Properties predicted by machine learning for known or invented materials (not simulated directly):

Crystal; Method; Remark; Result
InxGa1−xSb (x = 0.3125)/InxGa1−xSb (x = 0.1875) interface grown on In0.375Al0.625As(001); ML-HSE06 + spin-orbit coupling; this method failed a lab check; valence band offset of In0.3125Ga0.6875Sb with respect to In0.1875Ga0.8125Sb 0.0 eV
Al0.4375Ga0.5625As0.625P0.375/In0.4375Al0.4375Ga0.125As0.3125P0.6875 on In0.125Al0.875As(001); ML-HSE06 + spin-orbit coupling; this method failed a lab check; valence band offset of Al0.4375Ga0.5625As0.625P0.375 with respect to In0.4375Al0.4375Ga0.125As0.3125P0.6875 0.2 eV
InxAl1−xP (x = 0.5625)/AlxGa1−xP (x = 0.1875) interface grown on AlAs0.5P0.5(001); ML-HSE06 + spin-orbit coupling; this method failed a lab check; valence band offset of In0.5625Al0.4375P with respect to Al0.1875Ga0.8125P -0.1 eV
ZnO/Al0.125Ga0.875N on GaN(0001); ML-HSE06 + spin-orbit coupling; this method failed a lab check; valence band offset of ZnO with respect to Al0.125Ga0.875N 0.2 eV